ML estimates for possibly hypothetical materials:

1. CaZrxHf1−xO3 (x = 0.25)/PbHfxTi1−xO3 (x = 0.5), (001) orientation, at the in-plane lattice constant of YScO3: an ML model of a dielectric-dependent hybrid with spin–orbit coupling (remark: this method failed a lab check) ΔE_v (CaZr0.25Hf0.75O3 relative to PbHf0.5Ti0.5O3) -1.4 eV
2. (011) Cu2 O6 Ti1 W1 surface (Pnma): ML-r2SCAN specific surface energy 0.6 J/m2
3. Hf2 La2 O7 (Fd-3m): ML-r2SCAN predicted bandgap energy 4.8 eV
4. (10-11) Mo1 Nb4 S8 surface (P63/mmc): ML-r²SCAN+rVV10 specific surface energy 1.4 J/m2
5. (001) Mg3 Se2 Te1 surface (Cmc21), from the bulk band edges: ML-HSE06 ionization energy 6.8 eV
6. LiCl(100)/MoO3(100) stack: ML-r²SCAN+rVV10 with HSE06 band edges ΔE_v (LiCl relative to MoO3) 1.9 eV
7. Te (P3121), interstitial Ni (Ni_i), growth conditions giving the lowest defect formation energy: ML-r²SCAN+rVV10 with HSE06 band edges (remark: further charges may be stable) ΔH_f (E_F = E_VBM + E_g/2) 1.3 eV
8. Pd1 S2 (R-3m): ML-GW (G0W0@r²SCAN) predicted bandgap energy 0.9 eV